Task: estimate the ML-r2SCAN result for Sr3La3Sb8Au8 in P4/nmm.
Answer: ε2 at 3 eV excluding the intraband (Drude) term 13.7

Task: estimate the ML-r2SCAN result for Y2PtCu3 in Pmm2.
Answer: ε2 at 3 eV excluding the intraband (Drude) term 10.9

Q: What does ML-r2SCAN give for La3Ni8Ag in R3m?
A: The ε2 at 3 eV excluding the intraband (Drude) term is 16.7.

Q: What does ML-r2SCAN give for Dy4CrGa18Ge6Ir3 in P4mm?
A: The ε2 at 3 eV excluding the intraband (Drude) term is 20.3.

Q: What does ML-r2SCAN+rVV10 give for La4BiSb2Te in P2/m?
A: The ε2 at 3 eV excluding the intraband (Drude) term is 10.6.

Task: estimate the ML-r2SCAN result for YCa2 in Pnma.
Answer: ε2 at 3 eV excluding the intraband (Drude) term 3.73

Q: What does ML-r2SCAN give for Mg3Zr13 in Amm2?
A: The ε2 at 3 eV excluding the intraband (Drude) term is 14.7.

Task: estimate the ML-r2SCAN result for V4LiCr3 in Pmmm.
Answer: ε2 at 3 eV excluding the intraband (Drude) term 26.0

Task: estimate the ML-r2SCAN result for Zr5Cu3Te6S18O3 in P-31m.
Answer: ε2 at 3 eV excluding the intraband (Drude) term 8.1

Task: estimate the ML-r2SCAN result for AlPd8In2 in C2/m.
Answer: ε2 at 3 eV excluding the intraband (Drude) term 9.4

Q: What does ML-r2SCAN give for Hf5Ru4Pt in P4/mmm?
A: The ε2 at 3 eV excluding the intraband (Drude) term is 13.9.

Q: What does ML-r2SCAN give for La3Rh4Ga4 in I-43m?
A: The ε2 at 3 eV excluding the intraband (Drude) term is 12.6.

Q: What does ML-r2SCAN give for Ga5Re2Si15Rh2W6 in R3m?
A: The ε2 at 3 eV excluding the intraband (Drude) term is 19.0.

Q: What does ML-r2SCAN give for V2RhNi in P4/mmm?
A: The ε2 at 3 eV excluding the intraband (Drude) term is 22.3.

Q: What does ML-r2SCAN give for Ba3Sr4Zn5Au4 in P-3m1?
A: The ε2 at 3 eV excluding the intraband (Drude) term is 3.61.

Task: estimate the ML-r2SCAN result for Ba6Sn2Ge in P-62m.
Answer: ε2 at 3 eV excluding the intraband (Drude) term 10.4